Estimates for ideal, clean interfaces

YOF(01-12) [R-3m]/Ta2O5(111) [C2/c] interface
functional: ML-predicted r2SCAN+rVV10
work of separation: 1.68 J/m²

NiMnSb(110) [F-43m]/TiC(100) [Fm-3m] interface
functional: ML-predicted r2SCAN+rVV10
work of separation: 2.11 J/m²

Co2FeAl(110) [Fm-3m]/BaTiO3(100) [P4mm] interface
functional: ML-predicted r2SCAN+rVV10
remark: this method failed a lab check: work of separation
work of separation: 1.64 J/m²

NiB(111) [Cmcm]/RhTe(10-10) [P63/mmc] interface
functional: ML-predicted r2SCAN+rVV10
work of separation: 0.82 J/m²

CaBr2(010) [Pnnm]/InSb(100) [F-43m] interface
functional: ML-predicted r2SCAN+rVV10
work of separation: 0.25 J/m²

B2O3(01−11) with a TiN(001) overlayer
functional: ML-predicted r2SCAN+rVV10
remark: this method failed a lab check: a work of adhesion's change between two substrates
work of separation: 0.83 J/m²

HfTe2(0001) [P-3m1]/Pt2B(10-10) [P63/mmc] interface
functional: ML-predicted r2SCAN+rVV10
work of separation: 0.88 J/m²

ScAl3(110) [Pm-3m]/Ta2C(0001) [P-3m1] interface
functional: ML-predicted r2SCAN+rVV10
work of separation: 3.65 J/m²

Ba2CaWO6(112) [I4/m]/InGaP2(100) [P-4m2] [zincblende (110)] interface
functional: ML-predicted r2SCAN+rVV10
work of separation: 0.97 J/m²

Pt(111) [Fm-3m]/Co2MnSn(100) [Fm-3m] interface
functional: ML-predicted r2SCAN+rVV10
work of separation: 4.73 J/m²

NaMgF3(010) [Pnma]/CuCl(100) [F-43m] interface
functional: ML-predicted r2SCAN+rVV10
work of separation: 0.47 J/m²

YZn(110) [Pm-3m]/Ag(100) [Fm-3m] interface
functional: ML-predicted r2SCAN+rVV10
work of separation: 2.44 J/m²

ScGe2(010) [Cmcm]/HfS3(001) [P21/m] interface
functional: ML-predicted r2SCAN+rVV10
remark: this method failed a lab check: work of separation
work of separation: 1.92 J/m²

GaF3(01-12) [R-3c]/SrO(100) [Fm-3m] interface
functional: ML-predicted r2SCAN+rVV10
work of separation: 0.54 J/m²

Pm-3m ScPd3(100) on Pm-3m PaIr3(100)
functional: ML-predicted r2SCAN+rVV10
work of separation: 5.55 J/m²

LiCl(100) [Fm-3m]/YSF(10-10) [P63/mmc] interface
functional: ML-predicted r2SCAN+rVV10
work of separation: 0.35 J/m²

SrTl(100) [Pm-3m]/Ag2ZnSnS4(001) [I-42m] interface
functional: ML-predicted r2SCAN+rVV10
remark: this method failed a lab check: work of separation
work of separation: 2.5 J/m²

PdSb2(110) [Pa-3]/TiIr3(110) [Pm-3m] interface
functional: ML-predicted r2SCAN+rVV10
work of separation: 3.47 J/m²

P-421c Pd4S(100) on P63/m Ti3Se4(10-10)
functional: ML-predicted r2SCAN+rVV10
work of separation: 2.33 J/m²

LaZn(110) [Pm-3m]/MgAu(110) [Pm-3m] interface
functional: ML-predicted r2SCAN+rVV10
work of separation: 1.86 J/m²

Nb3B4(001) [Immm]/CaPdF6(11-20) [R-3] interface
functional: ML-predicted r2SCAN+rVV10
remark: this method failed a lab check: work of separation
work of separation: 5.01 J/m²

SrPd2(111) [Fd-3m]/ScPO4(110) [I41/amd] interface
functional: ML-predicted r2SCAN+rVV10
remark: this method failed a lab check: work of separation
work of separation: 1.2 J/m²

CrB(010) [Cmcm]/BaTiO3(110) [P4mm] interface
functional: ML-predicted r2SCAN+rVV10
remark: this method failed a lab check: work of separation
work of separation: 1.74 J/m²

PdSb2(111) [Pa-3]/MgPd(110) [Pm-3m] interface
functional: ML-predicted r2SCAN+rVV10
work of separation: 2.03 J/m²